crystal & functional & remark & result \\
\hline
lanthanum yttrium oxide/K$_x$Na$_{1-x}$TaO$_3$ (x = 0.5), strained to La$_{0.5}$Y$_{0.5}$Al$_{0.25}$Lu$_{0.75}$O$_3$ (001) & an ML model of a dielectric-dependent hybrid + SOC & this method failed a lab check & valence-band offset (LaYO$_3$ minus K$_{0.5}$Na$_{0.5}$TaO$_3$) -0.08 eV \\
β-Al0.5In0.5GaO3/β-Al0.25Ga1.75O3 on β-Al0.5Ga1.5O3(001) & an ML model of a dielectric-dependent hybrid + SOC & this method failed a lab check & valence-band offset (β-Al$_{0.5}$In$_{0.5}$GaO$_3$ minus β-Al$_{0.25}$Ga$_{1.75}$O$_3$) 0.28 eV \\
barium zirconate/KTa$_x$Nb$_{1-x}$O$_3$ (x = 0.5), strained to SrHf$_{0.5}$Sn$_{0.5}$O$_3$ (001) & an ML model of a dielectric-dependent hybrid + SOC & this method failed a lab check & valence-band offset (BaZrO$_3$ minus KTa$_{0.5}$Nb$_{0.5}$O$_3$) -0.45 eV \\
LaScO3/SrHf0.5Sn0.5O3 on LSAT(001) & an ML model of a dielectric-dependent hybrid + SOC & this method failed a lab check & valence-band offset (LaScO$_3$ minus SrHf$_{0.5}$Sn$_{0.5}$O$_3$) 0.81 eV \\
K$_x$Na$_{1-x}$NbO$_3$ (x = 0.5)/lead titanate, strained to KNbO$_3$ (001) & an ML model of a dielectric-dependent hybrid + SOC & this method failed a lab check & valence-band offset (K$_{0.5}$Na$_{0.5}$NbO$_3$ minus PbTiO$_3$) -0.99 eV \\
KTa$_x$Nb$_{1-x}$O$_3$ (x = 0.25)/lanthanum gallate, strained to SrTiO$_3$ (001) & an ML model of a dielectric-dependent hybrid + SOC & this method failed a lab check & valence-band offset (KTa$_{0.25}$Nb$_{0.75}$O$_3$ minus LaGaO$_3$) 0.04 eV \\
YAl$_x$In$_{1-x}$O$_3$ (x = 0.5)/LaAl$_x$In$_{1-x}$O$_3$ (x = 0.75), strained to CaHf$_{0.25}$Sn$_{0.75}$O$_3$ (001) & an ML model of a dielectric-dependent hybrid + SOC & this method failed a lab check & valence-band offset (YAl$_{0.5}$In$_{0.5}$O$_3$ minus LaAl$_{0.75}$In$_{0.25}$O$_3$) -0.12 eV \\
β-Al1.25In0.5Ga0.25O3/β-In0.25Ga1.75O3 on β-Al1.25Ga0.75O3(−201) & an ML model of a dielectric-dependent hybrid + SOC & this method failed a lab check & valence-band offset (β-Al$_{1.25}$In$_{0.5}$Ga$_{0.25}$O$_3$ minus β-In$_{0.25}$Ga$_{1.75}$O$_3$) -0.02 eV \\
BiYO$_3$/Sr$_x$Pb$_{1-x}$ZrO$_3$ (x = 0.5), strained to CaSnO$_3$ (001) & an ML model of a dielectric-dependent hybrid + SOC & this method failed a lab check & valence-band offset (BiYO$_3$ minus Sr$_{0.5}$Pb$_{0.5}$ZrO$_3$) 0.14 eV \\
β-Al$_{0.25}$In$_{0.25}$Ga$_{1.5}$O$_3$/β-(In$_x$Ga$_{1-x}$)$_2$O$_3$ (x = 0.125), strained to β-Al$_{0.25}$In$_{0.25}$Ga$_{1.5}$O$_3$ (010) & an ML model of a dielectric-dependent hybrid + SOC & this method failed a lab check & valence-band offset (β-Al$_{0.25}$In$_{0.25}$Ga$_{1.5}$O$_3$ minus β-In$_{0.25}$Ga$_{1.75}$O$_3$) 0.05 eV \\
La0.5Bi0.5Sc0.5In0.5O3/Y0.5Bi0.5ScO3 on NdScO3(001) & an ML model of a dielectric-dependent hybrid + SOC & this method failed a lab check & valence-band offset (La$_{0.5}$Bi$_{0.5}$Sc$_{0.5}$In$_{0.5}$O$_3$ minus Y$_{0.5}$Bi$_{0.5}$ScO$_3$) -0.15 eV \\
NaTa$_x$Sb$_{1-x}$O$_3$ (x = 0.5)/SrHf$_x$Sn$_{1-x}$O$_3$ (x = 0.75), strained to KTaO$_3$ (001) & an ML model of a dielectric-dependent hybrid + SOC & this method failed a lab check & valence-band offset (NaTa$_{0.5}$Sb$_{0.5}$O$_3$ minus SrHf$_{0.75}$Sn$_{0.25}$O$_3$) 0.03 eV \\
Ba0.5Pb0.5ZrO3/Ba0.5Sr0.5HfO3 on SrTiO3(001) & an ML model of a dielectric-dependent hybrid + SOC & this method failed a lab check & valence-band offset (Ba$_{0.5}$Pb$_{0.5}$ZrO$_3$ minus Ba$_{0.5}$Sr$_{0.5}$HfO$_3$) 1.12 eV \\
lanthanum scandate/Ba$_{0.5}$Pb$_{0.5}$Sn$_{0.25}$Ti$_{0.75}$O$_3$, strained to SrZrO$_3$ (001) & an ML model of a dielectric-dependent hybrid + SOC & this method failed a lab check & valence-band offset (LaScO$_3$ minus Ba$_{0.5}$Pb$_{0.5}$Sn$_{0.25}$Ti$_{0.75}$O$_3$) -0.50 eV \\
YGa$_x$Sc$_{1-x}$O$_3$ (x = 0.25)/potassium tantalate, strained to Sr$_{0.5}$Pb$_{0.5}$ZrO$_3$ (001) & an ML model of a dielectric-dependent hybrid + SOC & this method failed a lab check & valence-band offset (YGa$_{0.25}$Sc$_{0.75}$O$_3$ minus KTaO$_3$) -0.13 eV \\
PbZr$_x$Hf$_{1-x}$O$_3$ (x = 0.25)/Ba$_{0.5}$Ca$_{0.5}$Zr$_{0.25}$Hf$_{0.75}$O$_3$, strained to SrSnO$_3$ (001) & an ML model of a dielectric-dependent hybrid + SOC & this method failed a lab check & valence-band offset (PbZr$_{0.25}$Hf$_{0.75}$O$_3$ minus Ba$_{0.5}$Ca$_{0.5}$Zr$_{0.25}$Hf$_{0.75}$O$_3$) 1.28 eV \\